Estimated by a model fitted to DFT

| compound | functional | remark | interfacial work of separation [J/m2] |
|---|---|---|---|
| titanium trialuminide (101) (I4/mmm) on top of CuPN2(110) (I-42d) | ML-r2SCAN+rVV10 | this method failed a lab check: work of separation | 2.84 |